Rough figures, taken from calculations and perturbed at random.

Approximate r²SCAN upper bound on the migration barrier (in all three dimensions) for v_Ga-mediated Ge_Ga diffusion in β-Ga2O3 (-2 charge state): about 3.70 eV.
As for molybdenum diffusing interstitially in corundum Al2O3 (+3 charge state, unpaired electrons: 3) (remark: 1 of the search's elastic bands or relaxations gave no result, which could hide a lower path), the upper bound on the migration barrier (in all three dimensions) with approximate r²SCAN comes out at about 4.46 eV.
The approximate r²SCAN result for the upper bound on the migration barrier (in all three dimensions) of arsenic diffusing interstitially in zircon-type HfSiO4 (-1 charge state) is about 1.2 eV.
For tantalum diffusing interstitially in bulk 2H-WS2 (neutral, unpaired electrons: 5) (remark: If the spin changes on the way, to 1 unpaired electrons, the barrier in r2SCAN could be as low as 1.19 eV; If the spin changes on the way, to 1 unpaired electrons, the barrier in HSE06 could be as low as 1.63 eV; If the spin changes on the way, to 3 unpaired electrons, the barrier in r2SCAN could be as low as 1.25 eV; If the spin changes on the way, to 3 unpaired electrons, the barrier in HSE06 could be as low as 1.65 eV), the upper bound on the migration barrier (in all three dimensions) expected from approximate r²SCAN is about 2.8 eV.
In the approximate r²SCAN description of fluorine diffusing interstitially in WC-type TaN (remark: In r2SCAN a form with the displaced host atom further from the guest, or the host further rearranged, lies up to 1.2 eV below the lowest compact form), the upper bound on the migration barrier (in all three dimensions) is about 5.16 eV.
This section concerns silver diffusing interstitially in zircon-type HfSiO4 (+1 charge state), whose upper bound on the migration barrier (in all three dimensions) in approximate r²SCAN is 2.45 eV.
This section concerns calcium diffusing interstitially in monoclinic HfO2 (+2 charge state), whose upper bound on the migration barrier (in all three dimensions) in approximate r²SCAN is about 2.7 eV.
In the approximate r²SCAN description of Au migration by the interstitial mechanism in HfO2 (Pca21, polar orthorhombic, charge +3), the upper bound on the migration barrier (in all three dimensions) is about 3.19 eV.
As for palladium diffusing interstitially in hexagonal La2O3 (+2 charge state), the upper bound on the migration barrier (in all three dimensions) with approximate r²SCAN comes out at about 2.52 eV.
Within approximate r²SCAN, the upper bound on the migration barrier (in all three dimensions) for nitrogen diffusing interstitially in hexagonal La2O3 (+3 charge state) comes to about 1.4 eV.
For Hf migration by the interstitial mechanism in ZrO2 (P21/c, monoclinic, charge +4), the upper bound on the migration barrier (within the (0 1 0) plane) expected from approximate r²SCAN is 2.68 eV.
Going by approximate r²SCAN, the upper bound on the migration barrier (in all three dimensions) for In migration by the interstitial mechanism in HfZrO4 (Pc, ordered ferroelectric, charge +3) (remark: r2SCAN's barrier changed by +0.40 eV from the smaller supercell to the larger, so it may not be converged in the cell's size) should be 2.80 eV.
For the upper bound on the migration barrier (in all three dimensions) for v_Ta-mediated Au_Ta diffusion in WC-type TaN, the approximate r²SCAN value is 3.9 eV.
The approximate r²SCAN functional places the upper bound on the migration barrier (in all three dimensions) for v_La-mediated Al_La diffusion in hexagonal La2O3 (-3 charge state) (remark: The lowest form's or the saddle's largest moves, in the smaller cell and then in HSE06, add up to over 0.8 Å, so HSE06's value is less sure) at 2.0 eV.
The value we adopt for the approximate r²SCAN upper bound on the migration barrier (in all three dimensions) of zirconium diffusing interstitially in θ-Al2O3 (+4 charge state) (remark: r2SCAN's barrier changed by +0.51 eV from the smaller supercell to the larger, so it may not be converged in the cell's size; In r2SCAN a form with the displaced host atom further from the guest, or the host further rearranged, lies up to 0.3 eV below the lowest compact form) is 2.96 eV.
For a system consisting of Mo migration by the interstitial mechanism in Al2O3 (C2/m, θ-phase, charge +2, unpaired electrons: 2), the approximate r²SCAN upper bound on the migration barrier (in all three dimensions) is about 2.13 eV.
Checked the approximate r²SCAN upper bound on the migration barrier (in all three dimensions) for cobalt diffusing interstitially in rhombohedral YOF (+1 charge state, unpaired electrons: 2) (remark: In r2SCAN the search met a form with two or more host atoms on other elements' sites, 1.6 eV under the path's top) and got about 2.80 eV.
Within approximate r²SCAN, the upper bound on the migration barrier (within the (0 1 0) plane) for hydrogen diffusing interstitially in polar orthorhombic HfO2 (-1 charge state) comes to about 2.05 eV.
